## Al0.875Ga0.125Sb/MgS0.0625Se0.9375 on InP(110)
ML-HSE06 + spin-orbit coupling results
remark: this method failed a lab check
valence band lineup (first layer measured from the second layer): 2.54 eV

## In0.6875Ga0.3125As/In0.1875Al0.8125P on InAs0.9375Sb0.0625(110)
ML-HSE06 + spin-orbit coupling results
remark: this method failed a lab check
valence band lineup (first layer measured from the second layer): 0.43 eV

## InAlAs (93.75% In)/HgMgSe (43.75% Hg) interface (substrate: Hg0.5625Mg0.4375S(001))
ML-HSE06 + spin-orbit coupling results
remark: this method failed a lab check
valence band lineup (first layer measured from the second layer): 0.96 eV

## CdS0.9375Te0.0625/MgS on InP(110)
ML-HSE06 + spin-orbit coupling results
remark: this method failed a lab check
valence band lineup (first layer measured from the second layer): 1.02 eV

## AlAsSb (43.75% Sb)/InP interface (substrate: In0.84Al0.16As(001))
ML-HSE06 + spin-orbit coupling results
remark: this method failed a lab check
valence band lineup (first layer measured from the second layer): 0.32 eV

## Zn0.5625Mg0.4375S0.375Te0.625/InAlSb (75% In) interface (substrate: GaSb(110))
ML-HSE06 + spin-orbit coupling results
remark: this method failed a lab check
valence band lineup (first layer measured from the second layer): -1.44 eV

## GaAsSb (6.25% Sb)/In0.5Al0.5As0.5625P0.4375 interface (substrate: AlP0.75Sb0.25(001))
ML-HSE06 + spin-orbit coupling results
remark: this method failed a lab check
valence band lineup (first layer measured from the second layer): 0.46 eV

## In0.1875Al0.8125As/In0.8125Al0.1875As0.875P0.125 on InP(001)
ML-HSE06 + spin-orbit coupling results
remark: this method failed a lab check
valence band lineup (first layer measured from the second layer): -0.25 eV

## GaAsSb (43.75% Sb)/ZnSTe (62.5% Te) interface (substrate: GaAs(110))
ML-HSE06 + spin-orbit coupling results
remark: this method failed a lab check
valence band lineup (first layer measured from the second layer): 0.80 eV

## Zn0.5Cd0.5Se/AlSb on InP(110)
ML-HSE06 + spin-orbit coupling results
remark: this method failed a lab check
valence band lineup (first layer measured from the second layer): -1.52 eV

## InAlSb (31.25% In)/In0.25Ga0.75As0.5625Sb0.4375 interface (substrate: Cd0.125Mg0.875Se(110))
ML-HSE06 + spin-orbit coupling results
remark: this method failed a lab check
valence band lineup (first layer measured from the second layer): 0.26 eV

## In0.125Al0.3125Ga0.5625N/Al0.25Ga0.75N on Al0.1875Ga0.8125N(10−10)
ML-HSE06 + spin-orbit coupling results
remark: this method failed a lab check
valence band lineup (first layer measured from the second layer): 0.11 eV

## AlAs0.5P0.5/In0.1875Ga0.8125As on GaAs(001)
ML-HSE06 + spin-orbit coupling results
remark: this method failed a lab check
valence band lineup (first layer measured from the second layer): -0.83 eV

## GaAs0.5625P0.4375/In0.0625Al0.9375As on GaAs0.875P0.125(001)
ML-HSE06 + spin-orbit coupling results
remark: this method failed a lab check
valence band lineup (first layer measured from the second layer): 0.32 eV

## AlAs/AlGaSb (12.5% Al) interface (substrate: GaAs(001))
ML-HSE06 + spin-orbit coupling results
remark: this method failed a lab check
valence band lineup (first layer measured from the second layer): -1.69 eV

## Si0.0625Ge0.9375/In0.3125Ga0.6875As on GaAs(110)
ML-HSE06 + spin-orbit coupling results
remark: this method failed a lab check
valence band lineup (first layer measured from the second layer): 0.37 eV

## AlAsSb (18.75% Sb)/In0.5625Al0.1875Ga0.25As interface (substrate: GaAs(001))
ML-HSE06 + spin-orbit coupling results
remark: this method failed a lab check
valence band lineup (first layer measured from the second layer): -0.25 eV

## In0.625Al0.25Ga0.125P/GaAsP (18.75% P) interface (substrate: GaAs(001))
ML-HSE06 + spin-orbit coupling results
remark: this method failed a lab check
valence band lineup (first layer measured from the second layer): -0.50 eV

## Al0.625Ga0.375As0.4375P0.5625/AlGaAs (6.25% Al) interface (substrate: GaAs(110))
ML-HSE06 + spin-orbit coupling results
remark: this method failed a lab check
valence band lineup (first layer measured from the second layer): -0.51 eV

## In0.0625Ga0.9375As/Al0.75Ga0.25As0.6875P0.3125 on GaAs(110)
ML-HSE06 + spin-orbit coupling results
remark: this method failed a lab check
valence band lineup (first layer measured from the second layer): 0.57 eV

## In0.125Ga0.875As0.625Sb0.375/In0.6875Ga0.3125P0.6875Sb0.3125 interface (substrate: InAs0.6875P0.3125(110))
ML-HSE06 + spin-orbit coupling results
remark: this method failed a lab check
valence band lineup (first layer measured from the second layer): 0.24 eV

## Al0.375Ga0.625P0.5Sb0.5/Al0.5Ga0.5As0.8125P0.1875 interface (substrate: Ge(110))
ML-HSE06 + spin-orbit coupling results
remark: this method failed a lab check
valence band lineup (first layer measured from the second layer): 0.64 eV

## InGaSb (12.5% In)/InSb interface (substrate: GaSb(110))
ML-HSE06 + spin-orbit coupling results
remark: this method failed a lab check
valence band lineup (first layer measured from the second layer): -0.32 eV

## In0.4375Al0.5625As0.4375P0.5625/In0.625Ga0.375As0.5P0.5 interface (substrate: InP(001))
ML-HSE06 + spin-orbit coupling results
remark: this method failed a lab check
valence band lineup (first layer measured from the second layer): -0.25 eV